Estimates for ideal, clean interfaces

Task: estimate the estimated r2SCAN+rVV10 result for a Fm-3m K2S(111)/Fm-3m Na2S(110) stack.
Answer: work of separation per unit area 0.4 J m⁻²

Q: What does estimated r2SCAN+rVV10 give for a P4/mmm FeNi(100)/C2/m CuAl(001) stack?
A: The work of separation per unit area is 3.8 J m⁻².

Task: estimate the estimated r2SCAN+rVV10 result for a Pm-3n Mo3Ge(111)/P-6c2 BaTiSi3O9(0001) stack (remark: this method failed a lab check: work of separation).
Answer: work of separation per unit area 2.1 J m⁻²

Task: estimate the estimated r2SCAN+rVV10 result for a F-43m BP(111)B/R-3 MgPSe3(0001) stack.
Answer: work of separation per unit area 0.7 J m⁻²